Properties predicted by machine learning for possibly hypothetical materials (not first-principles results):

crystal & space group & theory & remark & result \\
\hline
I4/mmm Mn2Au(001) on R-3c Al2O3(01-12) & - & ML-r2SCAN+rVV10 & this method failed a lab check & work of separation 1.5 J/m² \\
Ca2 Ga2 Ir1 & I4/mmm & ML-DFT-r2SCAN & - & estimated band gap 0.0 eV \\
(101)-oriented Ir8 S1 Ti12 V3 surface & Pmm2 & ML-DFT-r2SCAN & - & surface energy 2.4 J/m² \\
amorphous Sn$_{19.4}$Zn$_{9.9}$Si$_{7.3}$O$_{63.4}$ & - & ML-DFT-r2SCAN & a learned potential made the glass & static dielectric constant 12 \\